# A fitted model's guesses (not calculations)

amorphous Si64In36 oxide was studied in ML-r2SCAN+rVV10 (remark: a learned potential made the glass), where its formation energy E_f equals -2.54 eV/atom.
Within ML-r2SCAN+rVV10, a-B-Si-Al-O-N (cation ratio B:Si:Al = 67:21:12, N/(N+O) = 0.5) (remark: a learned potential made the glass) is found to have a formation energy E_f of -1.76 eV/atom.
a-Mg-Al-O-N (cation ratio Mg:Al = 82:18, N/(N+O) = 0.53) was studied in ML-r2SCAN+rVV10 (remark: a learned potential made the glass), where its formation energy E_f equals -1.76 eV/atom.
amorphous Y67Al15Ti10Zr8 oxynitride with 12% N was studied in ML-r2SCAN+rVV10 (remark: a learned potential made the glass), where its formation energy E_f equals -3.44 eV/atom.
Within ML-r2SCAN+rVV10, a-Te–S (76 at.% Te and 24 at.% S) (remark: a learned potential made the glass) is found to have a formation energy E_f of 0.12 eV/atom.
amorphous In17Se83 was studied in ML-r2SCAN+rVV10 (remark: a learned potential made the glass), where its formation energy E_f equals -0.17 eV/atom.
Within ML-r2SCAN+rVV10, amorphous Al73Lu27 oxynitride with 18% N (remark: a learned potential made the glass) is found to have a formation energy E_f of -2.99 eV/atom.
amorphous Co54Bi29La17 oxide was studied in ML-r2SCAN+rVV10 (remark: a learned potential made the glass), where its formation energy E_f equals -1.92 eV/atom.
amorphous Zr43Zn27Mo18P12 oxide was studied in ML-r2SCAN+rVV10 (remark: a learned potential made the glass), where its formation energy E_f equals -2.82 eV/atom.
a-SiHfBSrOx (Si:Hf:B:Sr = 32:32:21:15) was studied in ML-r2SCAN+rVV10 (remark: a learned potential made the glass), where its formation energy E_f equals -3.21 eV/atom.
Within ML-r2SCAN+rVV10, amorphous Si85Al11Ca4 oxynitride with 71% N (remark: a learned potential made the glass) is found to have a formation energy E_f of -1.60 eV/atom.
Within ML-r2SCAN+rVV10, a-ZrZnOx (Zr:Zn = 78:22) (remark: a learned potential made the glass) is found to have a formation energy E_f of -3.34 eV/atom.